Approximate values from a learned model for known or invented materials (not calculations):

## amorphous SiO2/HfO2 with an oxide layer of 50% Nb and 50% Te
ML-r2SCAN results
remark: a learned potential made the glass; this method failed a lab check; the HfO2 is largely crystalline
threshold shift: -0.635 V

## junction between Sr₀.₅Pb₀.₅Zr₀.₇₅Ti₀.₂₅O₃ and Y₀.₅Bi₀.₅ScO₃, (001) orientation, at the in-plane lattice constant of Ba₀.₅Sr₀.₅TiO₃
an ML model of a dielectric-dependent hybrid with spin–orbit coupling results
remark: this method failed a lab check
electron barrier from the first layer into the second: 0.79 eV

## Al0.5625Ga0.4375As/In0.875Al0.125As0.5P0.5 on GaAs(001)
ML-HSE06 with spin–orbit coupling results
remark: this method failed a lab check
electron barrier from the first layer into the second: -0.57 eV

## Ni9Rh2O13 [C2/m]
ML-r2SCAN results
energy of formation: -1.11 eV per atom

## body-centered cubic Nb, dilute S impurity
ML-r2SCAN results
heat of solution from its element: -0.95 eV

## orthorhombic Sn₉Ni₁₂Dy₉Sr [No. 44]
ML-r2SCAN results
plasma frequency: 1.91 eV

## CoNbF6 [Pc]
ML-r2SCAN+U results
mean electron mass: 23.3 electron masses

## Li₂ZrF₆(10-10) covered by K₂PtCl₆(111)
ML-r2SCAN+rVV10 results
remark: this method failed a lab check
work of separation: 0.26 J/m²

## monolayer PtS2 on TiC(100)
ML-r2SCAN+rVV10 results
unrelaxed work of separation: 0.69 J/m²

## BP(001) with a La₄Rh₃ overlayer
ML-r2SCAN with HSE06 band edges results
remark: this method failed a lab check
electron barrier: 0.92 eV

## junction between AlGaSb (Al content 75%) and Al₀.₁₂₅Ga₀.₈₇₅As₀.₁₈₇₅Sb₀.₈₁₂₅, (001) orientation, at the in-plane lattice constant of InAs
ML-HSE06 with spin–orbit coupling results
remark: this method failed a lab check
electron barrier from the first layer into the second: -0.52 eV

## monolayer phosphorene in contact with Ir(111)
ML-r2SCAN+rVV10 results
unrelaxed work of separation: 3.42 J/m²

## tetragonal MgBaPF [No. 129], P-on-F antisite defect, in the growth that favours it most
ML-r2SCAN with HSE06 band edges results
remark: further charges may be stable
formation energy with Fermi level in mid gap: 2.81 eV

## Se₅₀Ga₂₈S₁₅Si₇ glass
ML-r2SCAN+D3 results
remark: a learned potential made the glass
formation energy: -0.54 eV/atom

## junction between Cd₀.₉₃₇₅Mg₀.₀₆₂₅S₀.₅₆₂₅Te₀.₄₃₇₅ and MgS, (001) orientation, at the in-plane lattice constant of InP
ML-HSE06 with spin–orbit coupling results
remark: this method failed a lab check
hole barrier from the first layer into the second: 1.80 eV

## hexagonal WV₃Te₄(11-20) surface [No. 187]
ML-r2SCAN results
work function: 4.38 eV